Values estimated by a neural network (not first-principles results).

[ML-r2SCAN+rVV10] tetragonal ZrO2(101)/trigonal HfSe2(0001): closest atomic contact across the interface = 3.09 Å
[ML-r2SCAN+rVV10] fcc Pt(111)/orthorhombic Ru4Si3(001): closest atomic contact across the interface = 2.35 Å
[ML-r2SCAN+rVV10] orthorhombic LaCrO3(100)/orthorhombic Ca2Si(001): closest atomic contact across the interface = 2.18 Å
[ML-r2SCAN+rVV10] cubic SiC2N4(110)/tetragonal TiAl3(001): closest atomic contact across the interface = 1.94 Å
[ML-r2SCAN+rVV10] Fm-3m Na2O(111) on I4/mcm Ta2Si(101): closest atomic contact across the interface = 1.96 Å
[ML-r2SCAN+rVV10] orthorhombic BaI2(001)/kesterite Cu2ZnSnS4(100): closest atomic contact across the interface = 2.73 Å
[ML-r2SCAN+rVV10] orthorhombic AlInN2(110) [wurtzite (10-10)]/hexagonal AlN(11-20): closest atomic contact across the interface = 1.85 Å
[ML-r2SCAN+rVV10] Pnma YF3(101) on Fm-3m CaF2(110): closest atomic contact across the interface = 2.19 Å
[ML-r2SCAN+rVV10] orthorhombic Ni3B(011)/trigonal GaPO4(10-10): closest atomic contact across the interface = 1.81 Å
[ML-r2SCAN+rVV10] fcc Ag(111)/tetragonal TeO2(110): closest atomic contact across the interface = 2.44 Å
[ML-r2SCAN+rVV10] scheelite-type HfGeO4(001)/orthorhombic AgCu2PS4(010): closest atomic contact across the interface = 2.16 Å
[ML-r2SCAN+rVV10] cubic K2SnCl6(100)/hexagonal CdSe(10-10): closest atomic contact across the interface = 2.80 Å
[ML-r2SCAN+rVV10] fluorite-type NiSi2(111)/trigonal HfSe2(0001): closest atomic contact across the interface = 2.73 Å
[ML-r2SCAN+rVV10] cubic IrP3(110)/half-Heusler LiZnN(110): closest atomic contact across the interface = 1.80 Å
[ML-r2SCAN+rVV10] cubic BaMoO3(111)/L12 NbIr3(110), coincidence cell 2: closest atomic contact across the interface = 2.25 Å
[ML-r2SCAN+rVV10] hexagonal GaN(0001)B/monoclinic HfS3(001): closest atomic contact across the interface = 2.20 Å
[ML-r2SCAN+rVV10] tetragonal SnO2(101)/hexagonal Ru(0001): closest atomic contact across the interface = 2.04 Å
[ML-r2SCAN+rVV10] Cmcm YGe3(001) on P42/mnm TiO2(100): closest atomic contact across the interface = 2.04 Å
[ML-r2SCAN+rVV10] rhombohedral LaCuO3(01-12)/cubic RhSi(100): closest atomic contact across the interface = 1.65 Å
[ML-r2SCAN+rVV10] tetragonal Cu2WS4(001)/monoclinic Ba3P14(010): closest atomic contact across the interface = 3.05 Å
[ML-r2SCAN+rVV10] cubic ScPd3(100)/cubic V3Ge(100): closest atomic contact across the interface = 2.43 Å
[ML-r2SCAN+rVV10] P212121 BaSiO3(001) on F-43m ZnTe(110): closest atomic contact across the interface = 1.99 Å
[ML-r2SCAN+rVV10] rock-salt ErAs(100)/rock-salt NaI(100): closest atomic contact across the interface = 3.12 Å
[ML-r2SCAN+rVV10] cubic AlP(110)/cubic ZrRu(111): closest atomic contact across the interface = 2.31 Å
[ML-r2SCAN+rVV10] trigonal HfS2(0001)/cubic CoSi2(111): closest atomic contact across the interface = 2.40 Å
[ML-r2SCAN+rVV10] tetragonal SrTiN2(001)/chalcopyrite CuInTe2(001): closest atomic contact across the interface = 2.16 Å
[ML-r2SCAN+rVV10] cubic FeRh(110)/fcc Au(110): closest atomic contact across the interface = 2.61 Å
[ML-r2SCAN+rVV10] orthorhombic ScGe2(010)/hexagonal CaTa4O11(11-22): closest atomic contact across the interface = 2.05 Å
[ML-r2SCAN+rVV10] cubic GaSb(110)/orthorhombic BaPd(010): closest atomic contact across the interface = 2.51 Å
[ML-r2SCAN+rVV10] Pm-3m Ni3Si(110) on Fm-3m TbN(100): closest atomic contact across the interface = 1.93 Å
[ML-r2SCAN+rVV10] Pnma Ni3B(001) on P-3m1 Sc2C(01-11): closest atomic contact across the interface = 1.80 Å
[ML-r2SCAN+rVV10] cubic Ge(111)/tetragonal K2PdCl4(100): closest atomic contact across the interface = 2.85 Å